Formula & Symmetry & Case & Method & Remark & Result \\
\hline
glassy Ag–Ge (21 at.% Ag and 79 at.% Ge) & - & - & ML-r2SCAN+rVV10 & a learned potential made the glass & mass density 6.27 g/cc \\
Li2Zn3S4 & No. 111 & - & ML-r²SCAN & - & bulk elastic modulus 62 GPa \\
AlF3(01-12) (R-3c)/Ge2N2O(110) (Cmc2_1) heterojunction & - & - & ML-r2SCAN+rVV10 with HSE06 band edges & - & VBM of the film relative to the substrate -3.80 eV \\
Ba3Bi4 & No. 198 & - & ML-HSE06 & - & predicted band gap Eg 0.59 eV \\
V12PdSi3 & Pmmm & (201) surface & ML-r²SCAN & - & work function Φ 4.12 eV \\
glassy Ga–Ge–As–S (4 at.% Ga, 51 at.% Ge, 23 at.% As and 22 at.% S) & - & - & ML-r2SCAN+rVV10 & a learned potential made the glass & E_form -0.03 eV per atom \\
Sr6IrPd5 & No. 12 & - & ML-r2SCAN+rVV10 & - & modulus of rigidity 21.0 GPa \\
YCu2Ag3 & No. 127 & - & ML-r²SCAN & - & bulk elastic modulus 99 GPa \\
Hf2Te(001) (C2/m)/Ga2AsP(100) (P-4m2) [zincblende (110)] junction & - & - & ML-r2SCAN+rVV10 & this method failed a lab check & interface separation energy 0.96 J/m2 \\
glassy Ge–Se–S (26 at.% Ge, 20 at.% Se and 54 at.% S) & - & - & ML-HSE06 & a learned potential made the glass & predicted band gap (tail states excluded) 2.91 eV \\
glassy Ge–Si–Sb (68 at.% Ge, 13 at.% Si and 19 at.% Sb) & - & - & ML-r2SCAN+rVV10 & a learned potential made the glass & mass density 5.24 g/cc \\
Mg2IrGa(01-11) & No. 164 & - & ML-r²SCAN & - & work function Φ 3.56 eV \\